Estimates from a network trained on simulations for materials that may not exist (not first-principles results):

ML-r2SCAN run on Cs2Ba5Mg3H18 (space group R-3m) finished: predicted band gap Eg = 2.7 eV
ML-r2SCAN run on rhombohedral Ta9C8Sb2(0001) slab (space group R-3m) finished: γ_surf = 0.1 J/m²
ML-r2SCAN run on monoclinic manganese zirconium carbide (Mn5ZrC3) (space group C2/m), (10-1) surface plane finished: γ_surf = 1.9 J/m²
ML-r²SCAN+rVV10 run on tetragonal francium calcium chloride (Fr2CaCl4) (space group I4/mmm) finished: hole effective mass = 5 mₑ
ML-r2SCAN run on hexagonal intermetallic Sn6In5Ga (space group P63/mmc) finished: ωp = 7.1 eV
ML-r²SCAN+rVV10 run on Fm-3m PbS(100) on F-43m AlSb(110) (remark: this method failed a lab check) finished: interface separation energy = 0.6 J/m²
ML-r²SCAN+rVV10 run on bilayer InSCl (remark: this method failed a lab check) finished: separation work = 0.21 J/m²
ML-r2SCAN run on orthorhombic zirconium niobium nickel carbide (Zr2NbNiC5) (space group Amm2) finished: intrinsic resistivity at 300 K = 61 μΩ cm